Estimates from a network trained on simulations for possibly hypothetical materials:

Calculations on MnHfFe₂ (space group Fm3̄m) with ML-r2SCAN meta-GGA yield a lowest plasmon energy ħω_pl of 16.0 eV.
With ML-r2SCAN meta-GGA, we obtain for BaFe₃Si₂ (space group P6₃/mmc) a lowest plasmon energy ħω_pl of 13.4 eV.
Calculations on Y6PAs2Te3 (space group C2/m) with ML-r2SCAN+rVV10 yield a lowest plasmon energy ħω_pl of 3.7 eV.
With ML-r2SCAN meta-GGA, we obtain for FeNiW6C2 (space group P-3m1) a lowest plasmon energy ħω_pl of 22.2 eV.